Approximate values: calculated results with some random noise added.

When the magnesium–vacancy complex (Mg_Ti–V_O) in tetragonal SrTiO3 (#140) (remark: sensitive to the host's soft mode; the perfect host can distort, which the reference lacks; the host may rearrange around Mg_Ti–v_O(+2)) is treated with approximate HSE, the transition level ε(0/+2) measured from the VBM is 0.5 eV.
In the approximate r²SCAN description of interfacial H_i in Si0.5Ge0.5/Si(111) (0.65×10¹⁴ per cm²) (remark: the alloy is an ordered stand-in), the solute segregation energy ΔE_seg referenced to a bulk-like site in Si is about 0.0 eV.
For Co alloyed with Pt (T = 900 K), the Gibbs free energy of grain boundary segregation at the approximate r²SCAN level of theory is -0.69 eV.
Going by approximate HSE, the solute segregation energy ΔE_seg referenced to a bulk-like site in Ge for Cu as an interstitial at the interface of Ge on Si(001) (1.69×10¹⁴ per cm²) (remark: another sort of site lies lower) should be about -0.37 eV.
Method: approximate r²SCAN; property: segregation energy from bulk Al0.25Ga0.75As; structure: the Mn-on-Al or Mn-on-Ga substitutional defect at the interface of Al0.25Ga0.75As on (001) GaAs (1.56×10¹⁴ per cm²); value: -0.02 eV.
With exchange and correlation described by approximate r2SCAN+rVV10 with HSE06 band edges, the valence band lineup (GeS measured from LiTa3O8) for Pnma GeS(001) on C2/c LiTa3O8(110) is about 3.49 eV.
Estimated ideal work of separation with unrelaxed surfaces for crystalline W3HfC4 on amorphous HfO2 with 7 O/nm² between them (remark: a learned potential made the glass) (approximate r²SCAN): 3.0 J/m2.
Within the approximate r²SCAN approximation, the ΔE_seg (deepest site) for Mo alloyed with N (T = 750 K) takes the value -2.65 eV.
When the vacancy–hydrogen complex (V_W–H_i) in 2H-WSe2 (remark: at or just beyond a band edge in HSE06) is treated with approximate r²SCAN, the transition level ε(−3/−2) measured from the VBM is 1.02 eV.
The approximate r2SCAN+rVV10 with HSE06 band edges result for the conduction band lineup (BiOCl measured from ScOBr) of a BiOCl/ScOBr heterobilayer is -1.71 eV.
Estimated conduction band lineup (LaOBr measured from ZrSe3) for a LaOBr/ZrSe3 heterobilayer (approximate r2SCAN+rVV10 with HSE06 band edges): about 2.14 eV.
We report the approximate r2SCAN+rVV10 with HSE06 band edges conduction band lineup (ZrS2 measured from Mo0.75W0.25Te2) for a ZrS2/Mo0.75W0.25Te2 heterobilayer (remark: unreliable, as it has next to no gap) as about -1.35 eV.
The approximate HSE number for the E_bind (EF at midgap, isolated defects minus complex) of the zirconium–vacancy complex (Zr_Al–V_N) in AlN is about -0.1 eV.
Within approximate HSE, the E_bind (EF at midgap, isolated defects minus complex) for the silicon–vacancy complex (Si_Ga–V_Ga) in GaP (remark: Si_Ga–v_Ga can rearrange into a lower defect; v_Ga can rearrange into a lower defect) comes to 1.06 eV.
